Estimated by a model fitted to DFT

hexagonal ScB2(0001)/cubic LuS(100) was studied in ML-estimated r2SCAN+rVV10, where its ideal work of separation equals 3.63 J m⁻².